rhombohedral RbSmSe$_{2}$ (0001) on top of tetragonal tin dioxide (100), coincidence cell 2 by ML-r2SCAN+rVV10 with HSE06 band edges (remark: 4f levels left out) => hole barrier from the film into the substrate 3.36 eV
titanium dioxide (110) (P4$_{2}$/mnm) on top of rhombohedral NaRhO$_{2}$ (10$\bar{1}$4) by ML-r2SCAN+rVV10 with HSE06 band edges => hole barrier from the film into the substrate -1.78 eV
sulvanite-type copper tantalum telluride (110) on top of hexagonal indium nitride (10$\bar{1}$0) by ML-r2SCAN+rVV10 with HSE06 band edges => hole barrier from the film into the substrate 0.85 eV
trigonal barium zincate (01$\bar{1}$2) on top of orthorhombic Y$_{3}$TaO$_{7}$ (110) by ML-r2SCAN+rVV10 with HSE06 band edges => hole barrier from the film into the substrate 0.43 eV
cubic sodium chloride (110) on top of trigonal strontium metaantimonate (11$\bar{2}$0) by ML-r2SCAN+rVV10 with HSE06 band edges => hole barrier from the film into the substrate 0.29 eV
tetragonal HgCdTe$_{2}$ (100) [zincblende (110)] on top of tetragonal barium titanate (110), coincidence cell 3 by ML-r2SCAN+rVV10 with HSE06 band edges => hole barrier from the film into the substrate 2.41 eV
Pm-3m RbMnF3(100) on P4mm PbTiO3(210) by ML-r2SCAN+rVV10 with HSE06 band edges => hole barrier from the film into the substrate -0.80 eV
Fm-3m PbSe(100) on P-3m1 Nd2O3(0001) by ML-r2SCAN+rVV10 with HSE06 band edges (remark: 4f levels left out) => hole barrier from the film into the substrate 2.27 eV